In place of calculations or measurements, all entries below give a machine-learned model's estimate of what the named method would yield. Some random noise has been added.

The estimated HSE06 result for the cumulative binding energy of a vacant site bordered by two Zn and two S in substitutional positions in silicon (remark: all defects neutral) is about 9.0 eV.
In this work, the binding energy (energy released when two neutral defects form a neutral pair) for an extra C atom between lattice sites next to a substitutional Ni atom in Si (Fd-3m) at the estimated HSE06 level is about 2.5 eV.
Using estimated HSE06, we find that the binding energy (separated minus paired, all defects neutral) for the nearest-neighbour configuration of a vacancy left by a missing O atom and Cu at a site normally held by Sn in SnO (P4/nmm) is about 1.56 eV.
For the neutral binding energy (referenced to the two isolated neutral defects, positive if pairing is favoured) for the nearest-neighbour configuration of Cu occupying one Si site and the Ca_Si substitutional defect in SiGe, ordered as zinc blende (the real alloy is random), the estimated HSE06 value is 1.27 eV.
We report the estimated HSE06 binding energy (energy released when two neutral defects form a neutral pair) for the first-neighbour pair formed by an empty Se lattice site and a single Sr atom replacing W in monolayer WSe2 as 2.0 eV.
Estimated segregation energy (final minus initial energy as the dopant leaves the semiconductor interior for the best interface site) for the S interstitial at the amorphous Dy0.6Hf0.4O1.7/SiGe3(001) interface (remark: an idealized interface; a learned potential made the glass) (estimated r2SCAN): about -2.5 eV.
Our estimated r2SCAN estimate of the interfacial segregation energy for one F atom in an interstitial position at the buried interface of CoAl-covered Si(001) (remark: an idealized interface) is -2.4 eV.
[estimated r2SCAN] The relaxed separation energy per unit area for W(110) on rock salt-type HfN(110) with C at 2.3 atoms per nm² where the two meet (remark: not checked against measurements) is 3.56 J/m2.
In this work, the relaxed work of separation (impurity left on the energetically preferred surface) for Al3Sc(111) deposited over N impurities at 8.6e14 cm⁻² on Sn-ended 211 MAX-type Zr2SnC(0001) (remark: not checked against measurements) at the estimated r2SCAN level is 0.43 J/m².
The estimated HSE06 value of the overall binding energy for a single SeC3V defect in Ge (Fd-3m) (remark: all defects neutral) is 3.30 eV.
